Within ML-r2SCAN, (Eu,Lu)O_x-inserted amorphous SiO2/HfO2 at a cation dose of 10.9×10¹⁴ cm⁻² (50% Eu, 50% Lu) (remark: a learned potential made the glass; this method failed a lab check; the HfO2 is largely crystalline) is found to have a threshold shift of -0.353 V.

the a-SiO2/a-HfO2 heterostructure with a ternary oxide interlayer of 50 cation% Li and 50 cation% Y was studied in ML-r2SCAN (remark: a learned potential made the glass; this method failed a lab check; the HfO2 is largely crystalline), where its threshold shift equals -0.668 V.

the a-SiO2/a-HfO2 heterostructure with a ternary oxide interlayer of 75 cation% Te and 25 cation% Ca was studied in ML-r2SCAN (remark: a learned potential made the glass; this method failed a lab check; the HfO2 is largely crystalline), where its threshold shift equals -0.814 V.

Within ML-r2SCAN, the a-SiO2/a-HfO2 heterostructure with a ternary oxide interlayer of 75 cation% Ge and 25 cation% B (remark: a learned potential made the glass; this method failed a lab check; the HfO2 is largely crystalline) is found to have a threshold shift of -0.106 V.